Approximate values from a learned model for real and hypothetical materials (not first-principles results):

Compound; Symmetry; Functional; mh [m_0]
KUCl₆; R3̄m; ML-r2SCAN+U+rVV10; 10.2